Machine-learning estimates, not calculations

compound & method & remark & work of separation W_sep [J/m^2] \\
\hline
Co₂MnSi(110)/YGe₃(010) junction & ML-estimated r²SCAN+rVV10 & - & 3.35 \\
Fd-3m ZrMo2(100) on Immm V3B4(001) & ML-estimated r²SCAN+rVV10 & - & 4.61 \\
tetragonal yttrium disilicide (103)/RbLuSe₂(101̄4) junction & ML-estimated r²SCAN+rVV10 & this method failed a lab check: work of separation & 0.73 \\
indium bismuthide (001)/LuMg(100) junction & ML-estimated r²SCAN+rVV10 & - & 2.06 \\
P6/mmm AlB2(10-11) on I-42d CuBS2(101) & ML-estimated r²SCAN+rVV10 & this method failed a lab check: work of separation & 1.5 \\
RbTmO₂(101̄4)/gadolinium orthogallate (100) junction & ML-estimated r²SCAN+rVV10 & - & 1.42 \\
Cu₃Al(001)/silver aluminum sulfide (110) junction & ML-estimated r²SCAN+rVV10 & this method failed a lab check: work of separation & 1.43 \\
Fm-3m CaSe(100) on Pm-3m CsPbBr3(100) & ML-estimated r²SCAN+rVV10 & - & 0.63 \\
NaScO₂(0001)/gallium phosphide (100) junction & ML-estimated r²SCAN+rVV10 & - & 0.75 \\
rubidium hexachlorotellurate (110)/SrZrN₂(101̄4) junction & ML-estimated r²SCAN+rVV10 & - & 0.76 \\
VNi₃(112)/silicon(111) junction & ML-estimated r²SCAN+rVV10 & this method failed a lab check: work of separation & 3.83 \\
TaNi₂(110)/hafnium pentatelluride (010) junction & ML-estimated r²SCAN+rVV10 & - & 1.59 \\